bilayer SnI4O12 was studied in ML-r²SCAN+rVV10 (remark: this method failed a lab check), where its work of adhesion (W_ad) equals 0.732 J/m². Within ML-r²SCAN+rVV10 with HSE06 band edges, the Ni(100)/monolayer PbI₂ contact (remark: this method failed a lab check) is found to have a Schottky barrier height for electrons of 1.00 eV. Within ML-r²SCAN+rVV10 with HSE06 band edges, the interface between Al(001) and Nb₂O₅(111) is found to have a Schottky barrier height for electrons of 0.31 eV. a Ga₀.₉₃₇₅In₀.₀₆₂₅Sb/In₀.₁₈₇₅Al₀.₈₁₂₅As₀.₇₅Sb₀.₂₅ heterostructure, strained to InAs (001) was studied in ML-HSE06 with spin–orbit coupling (remark: this method failed a lab check), where its ΔE_c (In₀.₁₈₇₅Al₀.₈₁₂₅As₀.₇₅Sb₀.₂₅ relative to In₀.₀₆₂₅Ga₀.₉₃₇₅Sb) equals 0.15 eV.